| Formula | Case | Theory | Valence band maximum below the vacuum level [eV] |
|---|---|---|---|
| skutterudite IrSb₃ | (2 1 1) facet, from the bulk band edges | ML-hybrid DFT (HSE06) | 4.45 |